Neural-network predictions for materials that may not exist (not calculations):

Q: What does an ML model of a learned potential give for amorphous Sb16Ga13S71?
A: The mass per unit volume is 3.32 g/cm3.

Q: What does ML-r²SCAN+rVV10 give for the (201) surface of UO3 (Cmcm)?
A: The surface energy γ is 0.74 J m-2.

Q: What does ML-r2SCAN meta-GGA give for Mg3Co3Ni7Pt3 (I41/amd)?
A: The modulus of rigidity (G) is 75 GPa.

Task: estimate the ML-r2SCAN meta-GGA result for RuLi5O6(021) surface (P-31m, trigonal).
Answer: work function 4.89 eV

Task: estimate the ML-DFT (PBEsol) result for CuAgLu2 (R3m, rhombohedral).
Answer: estimated VBM–CBM gap 0.00 eV

Q: What does ML-r2SCAN meta-GGA give for Ca7Pt24MnO48 (Cmmm)?
A: The bulk modulus is 209 GPa.

Q: What does ML-r²SCAN with hybrid band edges give for a film of a-Y0.7Al0.3S1.09N0.27 on Si (remark: a learned potential made the glass; this method failed a lab check)?
A: The CBO (insulator relative to the semiconductor) is 1.25 eV.

Q: What does ML-r2SCAN meta-GGA give for crystalline Nb3Al on amorphous HfO2 with 2 O/nm² between them (remark: a learned potential made the glass)?
A: The ideal work of separation with unrelaxed surfaces is 2.99 J m-2.

Task: estimate the ML-r²SCAN+rVV10 result for bilayer NbAuS4 (remark: this method failed a lab check).
Answer: work of separation W_sep 0.305 J m-2

Q: What does ML-r²SCAN+rVV10 with HSE06 band edges give for the tetragonal MoSi2(001)/stannite Ag2ZnSnS4(001) contact (remark: this method failed a lab check)?
A: The n-SBH is 0.26 eV.

Q: What does ML-r2SCAN meta-GGA give for Mo4ThCs4O16(0001) surface (P3, trigonal)?
A: The surface energy γ is 0.18 J m-2.

Q: What does ML-r2SCAN meta-GGA give for ThAg2TeO6(10-10) surface (R-3, rhombohedral)?
A: The ionisation energy is 5.46 eV.

Q: What does ML-HSE06 + spin-orbit coupling give for Zn0.6875Cd0.3125Se/Zn0.0625Mg0.9375Se on InP(001) (remark: this method failed a lab check)?
A: The CBO (second layer relative to the first layer) is 0.73 eV.

Task: estimate the ML-r²SCAN with HSE06 band edges result for Co at the Sb position in GaRh2Nb2Sb (I-42d, tetragonal) (remark: further charges may be stable).
Answer: acceptor ionization energy (−/0) 0.21 eV

Q: What does ML-r²SCAN with hybrid band edges give for a film of a-Hf2Er2O7 on GaN (remark: a learned potential made the glass; this method failed a lab check; 4f levels left out)?
A: The CBO (insulator relative to the semiconductor) is 1.71 eV.

Q: What does ML-HSE06 hybrid DFT give for Li3Na3As2(0001) surface (P-3m1, trigonal) (from the bulk band edges)?
A: The ionisation energy is 2.70 eV.

Q: What does ML-r²SCAN+rVV10 give for melt-quenched amorphous silicon yttrium oxynitride (Si0.79Y0.21O1.756N0.092) (remark: a learned potential made the glass)?
A: The E-modulus is 80 GPa.

Task: estimate the ML-r²SCAN+rVV10 result for C2/m TaAs2(100) on Fm-3m Al(100), fit 4 (remark: this method failed a lab check).
Answer: W_sep 2.11 J m-2

Task: estimate the ML-r²SCAN+rVV10 result for melt-quenched amorphous Ti0.77Al0.23O1.89 (remark: a learned potential made the glass).
Answer: density (d) 3.78 g/cm3

Task: estimate the ML-r2SCAN meta-GGA result for Pt2Rh4Mo (P1, triclinic).
Answer: modulus of rigidity (G) 130 GPa

Task: estimate the ML-r²SCAN with HSE06 band edges result for an O-on-N antisite defect in Si2ON2 (I4/mmm, tetragonal) (in the growth that favours it most) (remark: further charges may be stable).
Answer: defect formation energy at mid-gap 1.30 eV

Task: estimate the ML-r²SCAN+rVV10 with HSE06 band edges result for monolayer GeSe on Os(0001) (remark: this method failed a lab check).
Answer: n-SBH 0.86 eV

Task: estimate the ML-r²SCAN with HSE06 band edges result for AuIn2 in contact with BeTe(001) (remark: this method failed a lab check).
Answer: n-SBH 1.83 eV

Q: What does an ML model of a dielectric-dependent hybrid + spin-orbit coupling give for CaHf0.25Ti0.75O3/PbHf0.5Sn0.5O3 on SrTiO3(001) (remark: this method failed a lab check)?
A: The VBO (first layer relative to the second layer) is -0.80 eV.

Q: What does ML-r2SCAN meta-GGA give for RhEuBa3O6 (R-3c, rhombohedral) (remark: without LO-TO splitting)?
A: The highest phonon wavenumber at q = 0 (without LO–TO splitting) is 530 cm-1.

Q: What does an ML model of the study of a defect (r²SCAN, against HSE06's band edges) give for a Cd interstitial in Ti4BaO9 (Pmmn, orthorhombic) (remark: further charges may be stable)?
A: The defect formation energy at mid-gap under the most favorable growth conditions is -0.42 eV.

Task: estimate the ML-r²SCAN with HSE06 band edges result for HfRh3 in contact with InP(001) (remark: this method failed a lab check).
Answer: n-SBH 0.41 eV

Task: estimate the ML-r²SCANh result for Mg2HgSe3 (Fdd2, orthorhombic).
Answer: estimated VBM–CBM gap 2.25 eV

Q: What does ML-r²SCAN with HSE06's shift give for melt-quenched amorphous Al0.51Zr0.41Si0.08O1.75 (remark: a learned potential made the glass; this method failed a lab check)?
A: The estimated optical band gap Eg from the Tauc plot is 5.46 eV.

Q: What does ML-HSE06, on the structure from r²SCAN give for LiBiMnTiO6 (Pc)?
A: The ε∞ (HSE06) is 6.53.

Q: What does ML-r²SCAN+rVV10 give for CoCdS2 (I-42d, tetragonal) (remark: without LO-TO splitting)?
A: The highest phonon wavenumber at q = 0 (without LO–TO splitting) is 320 cm-1.

Q: What does ML-r2SCAN meta-GGA give for B6AsN5 (C2, monoclinic)?
A: The estimated VBM–CBM gap is 2.16 eV.